# Properties predicted by machine learning for real and hypothetical materials (not calculations)

ML-r²SCAN+rVV10 predicts that trigonal TaCrC (space group P3m1, no. 156) has an E-modulus of 367 GPa. ML-r²SCAN+U predicts that orthorhombic FrKFeCrVO5(PO4) (space group Pnma, no. 62) has an E-modulus of 66 GPa.